Machine-learning estimates for materials that may not exist (not calculations):

Crystal & Symmetry & System & Functional & Isotopically pure lattice thermal conductivity [W/m·K] \\
\hline
LaBIrO$_6$ & No. 102 & absolute temperature 300 K & ML-r²SCAN+U & 3.7 \\